Machine-learning estimates, not calculations

{"formula": "Pm-3n Nb3Au(100) on Pm-3n V3Ge(100)", "xc": "ML-estimated r²SCAN+rVV10", "work of separation per unit area [J/m²]": 4.21}
{"formula": "Nd(0001)/BeSe(111)A stack", "xc": "ML-estimated r²SCAN+rVV10", "remark": "this method failed a lab check: work of separation", "work of separation per unit area [J/m²]": 1.93}
{"formula": "TiAlN2(110) [rock salt (100)]/MnAs(10-10) stack", "xc": "ML-estimated r²SCAN+rVV10", "work of separation per unit area [J/m²]": 0.89}
{"formula": "CrO2(110)/VB(001) stack", "xc": "ML-estimated r²SCAN+rVV10", "work of separation per unit area [J/m²]": 3.37}
{"formula": "Cu15Si4(110)/Li2S(110) stack", "xc": "ML-estimated r²SCAN+rVV10", "remark": "this method failed a lab check: work of separation", "work of separation per unit area [J/m²]": 1.08}
{"formula": "InSe(0001) [P6_3/mmc]/Rb2TeCl6(111) stack", "xc": "ML-estimated r²SCAN+rVV10", "work of separation per unit area [J/m²]": 0.2}
{"formula": "TiAl(101)/MoSi2(101) (molybdenum disilicide type)", "xc": "ML-estimated r²SCAN+rVV10", "remark": "this method has passed no lab check, and failed one on pairs that react", "interface separation energy [J/m²]": 3.46}
{"formula": "YPt3(100)/Ba2ZnO3(001) stack", "xc": "ML-estimated r²SCAN+rVV10", "remark": "this method failed a lab check: work of separation", "work of separation per unit area [J/m²]": 1.36}
{"formula": "CoGe(100)/V2C(110) stack", "xc": "ML-estimated r²SCAN+rVV10", "work of separation per unit area [J/m²]": 5.22}
{"formula": "Sr(0001)/rhombohedral LaAlO3(10-14) stack", "xc": "ML-estimated r²SCAN+rVV10", "remark": "this method failed a lab check: work of separation", "work of separation per unit area [J/m²]": 1.08}
{"formula": "In2Ge2O7(110)/BaO(100) stack", "xc": "ML-estimated r²SCAN+rVV10", "work of separation per unit area [J/m²]": 0.95}
{"formula": "NbSb2(20-1)/Yb(100) stack", "xc": "ML-estimated r²SCAN+rVV10", "work of separation per unit area [J/m²]": 2.23}
{"formula": "Fm-3m NiSi2(110) on Fm-3m Au(110)", "xc": "ML-estimated r²SCAN+rVV10", "work of separation per unit area [J/m²]": 2.46}
{"formula": "TaB(001)/tetragonal GeO2(100) stack", "xc": "ML-estimated r²SCAN+rVV10", "remark": "this method failed a lab check: work of separation", "work of separation per unit area [J/m²]": 2.67}
{"formula": "ZrC(100)/ScSb(100) stack", "xc": "ML-estimated r²SCAN+rVV10", "work of separation per unit area [J/m²]": 1.06}
{"formula": "Th(111)/Ti(0001) stack", "xc": "ML-estimated r²SCAN+rVV10", "work of separation per unit area [J/m²]": 3.08}
{"formula": "CuAu3(100)/MgCu2(100) stack", "xc": "ML-estimated r²SCAN+rVV10", "work of separation per unit area [J/m²]": 3.12}
{"formula": "PtCoO2(0001)/NbAs2(10-1) stack", "xc": "ML-estimated r²SCAN+rVV10", "work of separation per unit area [J/m²]": 3.99}
{"formula": "Zr(0001)/Si2N2O(010) (sinoite type)", "xc": "ML-estimated r²SCAN+rVV10", "remark": "this method failed its lab check", "interface separation energy [J/m²]": 3.14}
{"formula": "AgMg(110)/Pt-terminated PtCoO2(0001) (delafossite type)", "xc": "ML-estimated r²SCAN+rVV10", "remark": "this method has passed no lab check, and failed one on pairs that react", "interface separation energy [J/m²]": 4.3}
{"formula": "Nb3B2(111)/ScAl3(110) stack", "xc": "ML-estimated r²SCAN+rVV10", "work of separation per unit area [J/m²]": 3.52}
{"formula": "I4/mmm Ca4As2O(101) on R-3m Bi2Te3(0001)", "xc": "ML-estimated r²SCAN+rVV10", "work of separation per unit area [J/m²]": 0.64}
{"formula": "P63/mmc C(0001) on Fm-3m Rh2P(111)", "xc": "ML-estimated r²SCAN+rVV10", "work of separation per unit area [J/m²]": 0.61}
{"formula": "BAs(110)/Rb2Se(110) stack", "xc": "ML-estimated r²SCAN+rVV10", "work of separation per unit area [J/m²]": 0.57}